At the ML-r2SCAN level, Ca2(BO3)Cl [P21/c] shows a compression modulus of 71 GPa.

At the ML-r2SCAN and HSE06 level, Cs4Be3O5 [C2/c] shows a high-frequency dielectric constant ε_∞ of 2.82.

According to ML-r2SCAN+rVV10, Fd-3m MgCu2(111) on P-6c2 BaTiSi3O9(11-20) (remark: this method failed a lab check) has a work of separation of 1.85 J m-2.

At the ML-r2SCAN with HSE06 band edges level, a substitutional P impurity (P_Ge) in Ge [Fd-3m] (remark: further charges may be stable) shows a (0/+1) level relative to the valence band maximum of 0.88 eV.

At the ML-r2SCAN level, FeRu4Si3 [P4/mmm] shows an estimated energy gap of 0.00 eV.

According to ML-r2SCAN, the (11-1) surface of Hf5Mg2Al10Zn3 [C2/m] has a surface energy of 1.58 J m-2.

At the ML-r2SCAN level, GeSb8P7NO34 [P6322] shows an effective hole mass of 3.3 m0.

According to ML-r2SCAN, Hf2Ti19Al39 [Pmmm] has an elastic shear modulus of 90 GPa.

According to ML-HSE06, a substitutional Sb impurity at the Ge site (Sb_Ge) in La3CuGeSe7 [P63] (remark: further charges may be stable) has a (0/+1) level relative to the valence band maximum of 1.26 eV.

At the ML-r2SCAN level, a K2SrSi2O6(111) slab [C2] (from the bulk band edges) shows an ionization potential of 5.05 eV.

At the ML-r2SCAN level, the (100) surface of YTe5 [P-1] shows an ionization potential of 5.18 eV.

At the ML-HSE06 + SOC level, the interface of GaAsP (50% P) with AlAsP (12.5% P), strained to GaAs (001) (remark: this method failed a lab check) shows a VBO (GaAs0.5P0.5 − AlAs0.875P0.125) of 0.49 eV.

At the ML-r2SCAN level, La2CoRh [P21/m] shows an elastic shear modulus of 15.7 GPa.

According to ML-r2SCAN, NaCaWReO8 [I-4] has a compression modulus of 57 GPa.

According to ML-HSE06 + SOC, In0.375Ga0.625As/AlAs0.9375P0.0625 on InP(001) (remark: this method failed a lab check) has a VBO (In0.375Ga0.625As − AlAs0.9375P0.0625) of 0.45 eV.

According to ML-HSE06 + SOC, the interface of InGaP (50% In) with In0.25Al0.1875Ga0.5625As, strained to In0.3125Al0.6875P (001) (remark: this method failed a lab check) has a CBO (In0.25Al0.1875Ga0.5625As − In0.5Ga0.5P) of -0.19 eV.

At the ML-r2SCAN+rVV10 level, monolayer PbI2 on Bi(0001) shows a work per unit area to rigidly separate the interface of 0.21 J m-2.

At the ML-r2SCAN level, Ba2Nb2O7 [Fd-3m] shows a high-frequency dielectric constant ε_∞ of 5.58.

At the ML-HSE06 level, S on F's site in KHF2 [I4/mcm] (remark: further charges may be stable) shows a (-1/0) level relative to the valence band maximum of 5.38 eV.

At the ML-r2SCAN with HSE06's shift level, amorphous As–Se–S (33 at.% As, 13 at.% Se and 54 at.% S) (remark: a learned potential made the glass; this method failed a lab check) shows an estimated Tauc gap energy E_T of 1.97 eV.

According to ML-r2SCAN, the interface between Fe3Pt and AlGaN2 (0001) has a specific interface energy γ_i of 2.33 J m-2.

According to ML-r2SCAN+rVV10, Cr(110) on BaF2(111) (fluorite structure) (remark: this method failed a lab check) has a work of separation of 0.71 J m-2.

According to ML-r2SCAN+rVV10 with HSE06 band edges, Ta (100) on top of ScTaO4 (010) (remark: this method failed a lab check) has an electron injection barrier of 1.07 eV.

According to ML-r2SCAN with hybrid band edges, 4H-SiC covered by P0.9Si0.1O1.55 (remark: a learned potential made the glass; this method failed a lab check) has an electron tunneling barrier of 4.38 eV.

At the ML-HSE06 level, H8Al6Si6S25 [P-1] shows an estimated energy gap of 4.01 eV.

At the ML-r2SCAN level, Zr6NiZn2 [P-62m] shows a plasma energy of 3.20 eV.

According to ML-r2SCAN with HSE06 band edges, the interface between ScGa3 and GaN (10-10) (remark: this method failed a lab check) has an electron injection barrier of 0.72 eV.

According to ML-r2SCAN, the interface between ZrRu and AlGaAs2 (001) has a specific interface energy γ_i of 0.75 J m-2.

According to ML-r2SCAN+rVV10 with HSE06 band edges, Pt(111) on Ti-ended CaTiO3(010) (orthorhombic perovskite structure) has an electron injection barrier of 1.11 eV.

According to ML-r2SCAN with HSE06's shift, amorphous Ga–Se–S (16 at.% Ga, 30 at.% Se and 54 at.% S) (remark: a learned potential made the glass; this method failed a lab check) has an estimated Tauc gap energy E_T of 1.55 eV.

According to ML-r2SCAN+rVV10, amorphous Ta67Y33 oxide (remark: a learned potential made the glass) has a density of 7.20 g/cm3.

At the ML-r2SCAN level, CsY4Mn6Se2S12 [P21] shows a Tr(κ_L)/3 of the isotopically pure material at room temperature (BTE, r2SCAN functional) of 1.00 W m-1 K-1.